Machine-learning estimates, not calculations

Crystal, Method, Remark, Result
Nb(110)/MnP-structured NiSi(210), ML-estimated r²SCAN+rVV10, "this method has passed no lab check, and failed one on pairs that react", interface separation energy 3.71 J/m²
BiCuS2(001) (Pnma) with an Ag(100) (Fm-3m) overlayer, ML-estimated r²SCAN+rVV10, this method failed a lab check: work of separation, work of separation per unit area 0.95 J/m²
LuS(100) (Fm-3m) with a CoSn2(110) (I4/mcm) overlayer, ML-estimated r²SCAN+rVV10, -, work of separation per unit area 1.52 J/m²
Fm-3m Co(100) on Pnma Ca2Sn(100), ML-estimated r²SCAN+rVV10, this method failed a lab check: work of separation, work of separation per unit area 1.76 J/m²
RuSb2(110) (Pnnm) with a LiO(10-12) (P63/mmc) overlayer, ML-estimated r²SCAN+rVV10, -, work of separation per unit area 1.04 J/m²
Ba2PbO4(110) (I4/mmm) with a Ca4As2O(001) (I4/mmm) overlayer, ML-estimated r²SCAN+rVV10, -, work of separation per unit area 1.21 J/m²
MgB4(100) (Pnma) with a W(110) (Im-3m) overlayer, ML-estimated r²SCAN+rVV10, this method failed a lab check: work of separation, work of separation per unit area 3.14 J/m²
Al(001)/Fe2P-structured Pd2Si(11−21), ML-estimated r²SCAN+rVV10, "this method has passed no lab check, and failed one on pairs that react", interface separation energy 2.71 J/m²